Surrogate-model predictions:

ML-r2SCAN+rVV10 predicts that amorphous Co92B8 oxide (remark: a learned potential made the glass) has a formation energy of -1.60 eV/atom.

ML-r²SCAN predicts that a-W-B (19 at.% B, balance W) (remark: a learned potential made the glass) has a formation energy of 0.22 eV/atom.